Values estimated by a neural network for known or invented materials.

- junction between Zn0.75Mg0.25S0.625Se0.375 and GaSb, coherently strained to (001)-oriented In0.1875Al0.8125As: ML-HSE06+SOC (remark: this method failed a lab check) band offset VBM(Zn0.75Mg0.25S0.625Se0.375) − VBM(GaSb) -2.3 eV
- MoS2 monolayer/a-Al0.7La0.3O1.5 interface: ML-r2SCAN with hybrid band edges (remark: a learned potential made the glass; this method failed a lab check) band offset CBM(Al0.7La0.3O1.5) − CBM(MoS2) 3.1 eV